A fitted model's guesses for materials that may not exist (not calculations).

When monoclinic Ca<sub>3</sub>Al<sub>6</sub>Cd<sub>2</sub>S<sub>8</sub>O<sub>6</sub> (Cc) is calculated with ML-r²SCAN and r²SCAN+rVV10, the static k value is 9.6.
We ran ML-r²SCAN+U and HSE06 on rhombohedral AgCoO<sub>2</sub> (silver cobaltite) (R-3m) and found that its static k value is 9.5.